Calculated results with some random noise added

A nearest-neighbor B_Al–C_N pair in wurtzite AlN was studied in approximate HSE06 (remark: B_Al–C_N(+5) has rearranged away from the named sites; B_Al–C_N(+5) may not be converged; B_Al–C_N(+3) has rearranged away from the named sites), where its transition level above valence band (+5/+3) equals 0.6 eV. Within approximate HSE06, a nearest-neighbor Ca_La–H_i pair in rhombohedral perovskite AlLaO3 is found to have a transition level above valence band (0/-2) of 4.9 eV. A nearest-neighbor S_O–Sc_Hf pair in monoclinic HfO2 (P21/c) was studied in approximate HSE06 (remark: a level of S_O–Sc_Hf may be missing), where its transition level above valence band (+1/-1) equals 2.39 eV. A nearest-neighbor Ga_Al–H_i pair in θ-Al2O3 (C2/m) was studied in approximate HSE06, where its transition level above valence band (+1/-1) equals 4.32 eV. Within approximate HSE06, a nearest-neighbor Ga_Si–Na_i pair in alpha-quartz SiO2 (P3221) (remark: the host may rearrange around Ga_Si–Na_i(-2); Ga_Si–Na_i(-2) may not be converged; some electrons of Ga_Si–Na_i(-2) may be the host's own) is found to have a transition level above valence band (0/-2) of 6.64 eV. Within approximate HSE06, Ga_Hf in ordered Hf0.5Zr0.5O2 (Pc) (ordered alloy) (remark: some electrons of Ga_Hf(-3) may be the host's own; the host may rearrange around Ga_Hf(-3)) is found to have a transition level above valence band (-1/-3) of 5.13 eV. Within approximate HSE06, Y on Hf's site next to Y on Hf's site in HfSiO4 (I41/amd) is found to have a transition level above valence band (0/-1) of 0.3 eV. P on Si's site next to interstitial O in β-Si3N4 (P63/m) was studied in approximate HSE06, where its transition level above valence band (0/-1) equals 1.73 eV. Within approximate HSE06, a nearest-neighbor La_Zr–La_Zr pair in monoclinic ZrO2 (P21/c) (remark: the host may rearrange around La_Zr–La_Zr(0)) is found to have a transition level above valence band (0/-2) of 1.28 eV. Si on Ge's site next to a vacancy of Ge in α-quartz GeO2 (P3121) was studied in approximate HSE06 (remark: the host may rearrange around Si_Ge–v_Ge(-2); Si_Ge–v_Ge(-4) may not be converged; Si_Ge–v_Ge can rearrange into a lower defect), where its transition level above valence band (-2/-4) equals 5.09 eV. Li on Zn's site next to Sn on Ga's site in InGaZnO4 (P2/m) (an ordered alloy) was studied in approximate HSE06, where its transition level above valence band (+2/+1) equals -0.13 eV.